Estimates for ideal, clean interfaces

- film of Zr(0001) on NaCl(110): ML-estimated r2SCAN+rVV10 (remark: this method failed a lab check: a work of adhesion's change between two substrates) work of separation (WoS) 0.89 J/m^2